Output of a DFT surrogate for real and hypothetical materials (not simulated directly)

When LiFeSe₂ (P1) is calculated with ML-r2SCAN+rVV10, the hole effective mass is 1.75 mₑ.

When a Pbam PbZrO₃(001)/P-42₁m AgYTe₂(001) stack is calculated with ML-r2SCAN+rVV10 with HSE06 band edges, the band offset VBM(PbZrO₃) − VBM(AgYTe₂) is -2.29 eV.

When Bi₃Ge₅PoO₁₅(BO₃) (P1) is calculated with ML-DFT (r2SCAN), the shear modulus of elasticity is 32.2 GPa.

When Fm-3m DyH₂(110) with an Immm LiC(011) overlayer is calculated with ML-r2SCAN+rVV10 (remark: this method failed a lab check), the separation work is 1.17 J m⁻².

When the (0 1 0) facet of LiCeB₁₀ (Imm2) is calculated with ML-DFT (r2SCAN), the workfunction is 3.96 eV.

We ran ML-DFT (r2SCAN) on Hf4GaGe (I422) and found that its formation energy is -0.61 eV per atom.

When Pt migration by the interstitial mechanism in Ca4PdPt3 (P4/mmm) (path: the easiest) is calculated with ML-r2SCAN on a learned potential's paths, the activation barrier for hopping is 0.49 eV.

We ran ML-r2SCAN+rVV10 on the (10-12) surface of Ir2Si (P-3m1) and found that its workfunction is 5.25 eV.